Formula; Method; Remark; Result
GaN(000-1) with a NbH2 overlayer; ML-r²SCAN with HSE06 band edges; this method failed a lab check; n-type SBH 1.14 eV
GaSb(001) with a Sr overlayer; ML-r2SCAN; -; γ_int -3.02 J m-2